{"compound": "BrOPF6", "space_group": "I213", "method": "ML-r²SCAN+rVV10", "energy of formation [eV per atom]": -2.02}
{"compound": "amorphous Si88Y12 oxide", "method": "ML-r²SCAN", "remark": "a learned potential made the glass", "formation energy [eV/atom]": -3.01}